Calculated results with some random noise added

compound, case, functional, remark, distance of the +3/+1 level below the conduction band [eV]
θ-Al2O3, complex of substitutional Hf on the Al sublattice and a vacancy on the O site, approximate HSE06, Hf_Al–v_O(+3) has rearranged away from the named sites, 3.39